Surrogate-model predictions

Crystal, Method, Remark, W_sep [J/m2]
Fm-3m Rb2Se (111)/F-43m GaAs (110) interface, surrogate r2SCAN+rVV10, -, 0.2
R-3c Al2O3 (11-23)/R-3m KSmS2 (10-11) interface, surrogate r2SCAN+rVV10, -, 1.1
P213 PdGa (100)/Pca21 CoAsS (010) interface, surrogate r2SCAN+rVV10, this method failed a lab check: work of separation, 1.3
P63/mmc NiAs (10-10)/C2/m NbTe2 (10-1) interface, surrogate r2SCAN+rVV10, -, 0.6